# Surrogate-model predictions for possibly hypothetical materials (not calculations)

| compound | space group | system | theory | remark | result |
|---|---|---|---|---|---|
| tetragonal Fe1 Ni6 O9 Sr2 | No. 139 | (101) face | ML-r²SCAN | - | work function Φ 3.50 eV |
| β-Al₀.₇₅In₀.₅Ga₀.₇₅O₃–β-Al₁.₅In₀.₂₅Ga₀.₂₅O₃ heterointerface, (010) orientation, at the in-plane lattice constant of β-Ga₂O₃ | - | - | an ML model of a dielectric-dependent hybrid + SOC | this method failed a lab check | conduction-band offset (β-Al₁.₅In₀.₂₅Ga₀.₂₅O₃ minus β-Al₀.₇₅In₀.₅Ga₀.₇₅O₃) 1.03 eV |